Output of a DFT surrogate for materials that may not exist

With ML-r2SCAN+U shifted to the HSE06 gap, we obtain for Ag2Sn3P4O14 (#2) a direct absorption edge (α = 1 μm⁻¹) of 3.76 eV.